{"formula": "Nd2Tb4O9", "sg": "C2/m", "xc": "ML-r²SCAN", "high-frequency dielectric constant ε_∞": 4.05}